Machine-learning estimates, not calculations

| formula | theory | remark | work of separation [J/m²] |
|---|---|---|---|
| Pnma IrGe(001) on Pnnm PtGe2(110) | ML-estimated r2SCAN+rVV10 | - | 2.2 |
| TaB2(10-12)/NdCd(100) junction | ML-estimated r2SCAN+rVV10 | - | 3.4 |
| NbPd3(001)/LaTaO4(100) junction | ML-estimated r2SCAN+rVV10 | this method failed a lab check: work of separation | 1.8 |
| Ir(100)/rhombohedral GeTe(11-20) junction | ML-estimated r2SCAN+rVV10 | this method failed a lab check: work of separation | 3.1 |